Estimates, from a fitted model

# ML-estimated band-gap energy [eV]
Cd$_{0.8}$Sn$_{0.2}$Fe$_{2}$O$_{4}$, 1.90
CoNiOS, 0.96
Nb3F7, 1.39
NO$_{3}$V (#167), 2.59
K$_{3}$LaLiS$_{8}$Sb$_{3}$, 2.01
Ba3Sr2Nb4O15, 3.77
Te0.06PbSe0.94, 0.19
Sr2YSbO6, 4.14
Si$_{0.85}$Bi$_{0.15}$O$_{2}$, 5.26
Cu$_{2}$ZnSn$_{0.21}$Si$_{0.79}$S$_{4}$, 2.51
K2Hg2Te3O12, 2.68
BaCu$_{2}$Ge$_{0.46}$Sn$_{0.54}$Se$_{4}$, 1.62
Sn0.05TeMg0.95, 3.00
Ca$_{0.2416}$Zn$_{0.3624}$Eu$_{0.387}$Ti$_{1.01}$O$_{2.97}$, 2.11
åkermanite-type CuO$_{7}$Si$_{2}$Sr$_{2}$, 3.25
InP$_{0.9}$Sb$_{0.1}$, 1.12